Estimates for ideal, clean interfaces

With ML-predicted r2SCAN+rVV10, we obtain for Ta (110) [Im-3m] grown on Zr3AlN (010) [Cmcm] a work of separation W_sep of 4.41 J/m^2.
With ML-predicted r2SCAN+rVV10, we obtain for Ir (111) on a TiSi-terminated Ti5Si3 (0001) substrate (remark: this method has passed no lab check, and failed one on pairs that react) a work of separation W_sep of 5.19 J/m^2.
With ML-predicted r2SCAN+rVV10, we obtain for Pt (110) [Fm-3m] grown on CdS (11-20) [P63mc] (remark: this method failed a lab check: work of separation) a work of separation W_sep of 1.94 J/m^2.
With ML-predicted r2SCAN+rVV10, we obtain for TmAu (111) [Pm-3m] grown on CoSi (110) [P213] a work of separation W_sep of 3.07 J/m^2.
Calculations on P6/mmm VB2(10-11) on I-4 Zr3Te(101) with ML-predicted r2SCAN+rVV10 yield a work of separation W_sep of 3.12 J/m^2.
With ML-predicted r2SCAN+rVV10, we obtain for Pm-3m Pd3Sn(111) on Im-3m Ta(111) a work of separation W_sep of 4.2 J/m^2.
Calculations on Pm-3m TbMg(100) on Pm-3m TmAu(100) with ML-predicted r2SCAN+rVV10 yield a work of separation W_sep of 2.77 J/m^2.
With ML-predicted r2SCAN+rVV10, we obtain for BaTiO3 (110) [P4mm] grown on RbF (100) [Fm-3m] a work of separation W_sep of 0.4 J/m^2.
Calculations on ThO2 (110) [Fm-3m] grown on SiSe2 (010) [Ibam] with ML-predicted r2SCAN+rVV10 yield a work of separation W_sep of 0.43 J/m^2.
Calculations on Cr (110) on a LaInO3 (001) substrate with ML-predicted r2SCAN+rVV10 (remark: this method failed a lab check: a work of adhesion's change between two substrates) yield a work of separation W_sep of 2.91 J/m^2.
Calculations on CuSe2 (001) [Pnnm] grown on In (101) [I4/mmm] with ML-predicted r2SCAN+rVV10 yield a work of separation W_sep of 0.96 J/m^2.
With ML-predicted r2SCAN+rVV10, we obtain for Ta3AlC2 (0001) [P63/mmc] grown on Y2BiO2 (001) [I4/mmm] a work of separation W_sep of 2.94 J/m^2.
With ML-predicted r2SCAN+rVV10, we obtain for Gd2BiO2 (001) [I4/mmm] grown on InTaO4 (110) [P2/c] (remark: this method failed a lab check: work of separation) a work of separation W_sep of 3.27 J/m^2.
Calculations on TlCl (110) [Pm-3m] grown on Cu2CdSnS4 (001) [I-42m] with ML-predicted r2SCAN+rVV10 yield a work of separation W_sep of 0.46 J/m^2.
With ML-predicted r2SCAN+rVV10, we obtain for P4mm PbTiO3(100) on Cmcm BaZnOS(010) a work of separation W_sep of 0.66 J/m^2.
With ML-predicted r2SCAN+rVV10, we obtain for AlNbO4 (20-1) [C2/m] grown on AgAlTe2 (110) [I-42d] a work of separation W_sep of 0.62 J/m^2.
With ML-predicted r2SCAN+rVV10, we obtain for BaNbO3 (111) [Pm-3m] grown on Ti3InN (100) [Pm-3m] a work of separation W_sep of 2.28 J/m^2.
With ML-predicted r2SCAN+rVV10, we obtain for Ga2O3 (01-12) [R-3c] grown on GeSb2Te4 (0001) [R-3m] a work of separation W_sep of 0.4 J/m^2.
Calculations on YSi (010) [Cmcm] grown on KErS2 (10-14) [R-3m] with ML-predicted r2SCAN+rVV10 (remark: this method failed a lab check: work of separation) yield a work of separation W_sep of 1.26 J/m^2.
Calculations on ZrRu (100) [Pm-3m] grown on Tb (0001) [P63/mmc] with ML-predicted r2SCAN+rVV10 yield a work of separation W_sep of 4.27 J/m^2.
With ML-predicted r2SCAN+rVV10, we obtain for PrB6 (111) [Pm-3m] grown on KAgO (101) [I4/mmm] (remark: this method failed a lab check: work of separation) a work of separation W_sep of 0.62 J/m^2.
With ML-predicted r2SCAN+rVV10, we obtain for SbI3 (01-12) [R-3] grown on RbTbSe2 (0001) [R-3m] a work of separation W_sep of 0.31 J/m^2.
Calculations on InS (100) [Pnnm] grown on SiS2 (010) [Ibam] with ML-predicted r2SCAN+rVV10 yield a work of separation W_sep of 0.16 J/m^2.
With ML-predicted r2SCAN+rVV10, we obtain for Ca (001) on a Zr-terminated Zr2SnC (0001) substrate (remark: this method has passed no lab check, and failed one on pairs that react) a work of separation W_sep of 1.83 J/m^2.